Estimates, from a fitted model

For each compound: ML-estimated band gap [eV]; ML-estimated thermal conductivity [W/(cm K)]
Ag2TeSiO6 2.45 0.0193
VAg2I2.4Br0.6O11 2.48 0.0063
Zn0.13Cd0.87S 2.53 0.058
Ga2HgO4 2.98 0.0425
CeMgCuSe3 1.65 0.0121
Na4HfS4 3.20 0.0161
Cu2.66Ba6Sn4.34S16 1.57 0.0076
Bi7Br0.8O5F10.2 3.85 0.0066
V0.2Cr1.8O3 2.33 0.092
SnH5CN2Cl2.59F0.41 3.55 0.0099
P-43m NaNi3TiS4 0.86 0.0210
Ba0.92Sr0.08Fe1.79Se3 0.25 0.0143
MgBiBF 1.20 0.053
tricalcium diarsenide (I41/acd) 1.58 0.0267
Na2MnBiO6 1.69 0.0222
Ag0.6Cu0.4BiP2S6 1.49 0.0090
Sn0.7Ge0.3O2 3.87 0.367
Pr2AgCuSe4 1.57 0.0081
Si6BH4O 2.16 0.054
CsHf0.3W1.7O6 3.45 0.0153
Ga1.96In0.04PAs 1.97 0.133
Cs3P 1.05 0.00492
Sr7Ge3Sn5O23 4.07 0.0346
Cl3O6Pr3Te 3.58 0.0143